Estimated by a model fitted to DFT

crystal & theory & remark & work of separation [J/m²] \\
\hline
cubic LuMg (110)/β-Ta$_{2}$N (0001) & ML-predicted r2SCAN+rVV10 & - & 3.8 \\
hexagonal AlB$_{2}$ (10$\bar{1}$1)/monoclinic As$_{2}$Te$_{3}$ (100) & ML-predicted r2SCAN+rVV10 & this method failed a lab check: work of separation & 0.4 \\
A15 W (111)/cubic AcH$_{2}$ (111) & ML-predicted r2SCAN+rVV10 & - & 3 \\
rhombohedral RbTmS$_{2}$ (10$\bar{1}$1)/rhombohedral Sr$_{2}$NBr (10$\bar{1}$1) & ML-predicted r2SCAN+rVV10 & - & 0.8 \\
cubic AlP (100)/hexagonal MgTe (11$\bar{2}$0) & ML-predicted r2SCAN+rVV10 & - & 1.1 \\
trigonal HfSe$_{2}$ (0001)/cubic Si (111) & ML-predicted r2SCAN+rVV10 & - & 1 \\
hexagonal NbN (10$\bar{1}$0)/hexagonal MoP (10$\bar{1}$1) & ML-predicted r2SCAN+rVV10 & - & 2.8 \\
Pnma SrNbO3(010) on R-3c Zr3O(10-11) & ML-predicted r2SCAN+rVV10 & - & 2.5 \\